Values estimated by a neural network for materials that may not exist (not first-principles results)

The (010) surface of La5Zn2AgPdO11 in C2/m was studied in ML-DFT-r2SCAN, where its ionization energy equals 4.40 eV.
the half-Heusler RuZrTe (110) surface was studied in ML-DFT-r2SCAN, where its ionization energy equals 3.76 eV.
the W4BaSrO14 (001) surface in No. 2 was studied in ML-DFT-r2SCAN, where its ionization energy equals 7.14 eV.
The (0001) surface of CuNbO3 in R-3c was studied in ML-r²SCAN+U+rVV10, where its ionization energy equals 5.43 eV.
Within ML-r²SCAN+rVV10, the NdRbTe2 (0001) surface in No. 166 (remark: 4f levels left out) is found to have an ionization energy of 1.94 eV.
The (110) surface of BaMgZnS3 in Pmn21 was studied in ML-DFT-r2SCAN, where its ionization energy equals 5.34 eV.
Within ML-DFT-r2SCAN, the (001) surface of AgGaMo2O8 in C2/c is found to have an ionization energy of 6.87 eV.
the Mg4GeSiO8 (110) surface in No. 216 was studied in ML-DFT-r2SCAN, where its ionization energy equals 5.93 eV.
the RbTiO10N3 (100) surface in No. 14 was studied in ML-DFT-r2SCAN, where its ionization energy equals 7.66 eV.
Within ML-DFT-r2SCAN, the Na3Y3O8 (20-1) surface in No. 4 is found to have an ionization energy of 4.12 eV.
Within ML-r²SCAN+rVV10, the Al4SbSiTe3 (10-1) surface in No. 12 is found to have an ionization energy of 5.08 eV.
Within ML-DFT-r2SCAN, the AuSbO4 (010) surface in No. 9 is found to have an ionization energy of 7.43 eV.
Within ML-r²SCAN+rVV10, the SnC2H6F2 (001) surface in No. 14 is found to have an ionization energy of 6.25 eV.
the Ga7In7Zn11MgS33 (312) surface in No. 82 was studied in ML-r²SCAN+rVV10, where its ionization energy equals 6.23 eV.
the In2SrSe4 (010) surface in No. 66 was studied in ML-r²SCAN+rVV10, where its ionization energy equals 4.67 eV.
Within ML-DFT-r2SCAN, the Zn2SrTe2O7 (331) surface in No. 5 is found to have an ionization energy of 6.04 eV.